Surrogate-model predictions (not first-principles results):

We ran ML-r2SCAN on Mn₂H₃Cl (No. 164) and found that its phonon free energy at 100 K is 115 meV atom⁻¹.
We ran ML-r2SCAN+rVV10 on AmOCl (No. 129) and found that its width of the hyperbolic frequency range is 0.00 eV.
When Ru₆Co₆Ga₁₂Ti₂Y₃Sr₃ (No. 65) is calculated with ML-r2SCAN, the maximum ρλ over the transport axes is 74 ×10⁻¹⁶ Ω m².
When CuMgLa (No. 189) is calculated with ML-r2SCAN, the elastic constant C33 is 64 GPa.
We ran ML-r2SCAN+rVV10 shifted to the HSE06 gap on K2AcPu2S6 (C2/m) and found that its ideal solar conversion efficiency of a 0.5 micron thick PV cell without phonon-assisted absorption is 21 %.
We ran ML-r2SCAN on Mn₃K (No. 143) and found that its spectral reflectance R(λ) at 633 nm is 44 %.
When V₄SbGeC₂ (No. 187) is calculated with ML-r2SCAN, the σ_abs/V for a small spherical nanoparticle in water at λ = 400–700 nm is 15 μm²/μm³.
When Ga₈In₄Lu₃SrGe₄ (No. 12) is calculated with ML-r2SCAN, the figure of merit ρ0λ is 19 ×10⁻¹⁶ Ω m².